Output of a DFT surrogate for real and hypothetical materials.

With ML-r2SCAN+rVV10, we obtain for the polar orthorhombic hafnia-type ZrO2(110)/Cd(0001) interface (remark: this method failed a lab check) a separation work of 0.8 J/m^2. With ML-r2SCAN+rVV10, we obtain for the TaSi2(0001)/Ru(0001) interface (remark: this method failed a lab check) a separation work of 5.4 J/m^2. Calculations on the corundum-type Ga2O3(0001)/CuAu(101) interface with ML-r2SCAN+rVV10 (remark: this method failed a lab check) yield a separation work of 1.2 J/m^2. Calculations on Sr(111) on Al-ended V2AlC(0001) (211 MAX structure) with ML-r2SCAN+rVV10 (remark: this method failed a lab check) yield a separation work of 1.6 J/m^2.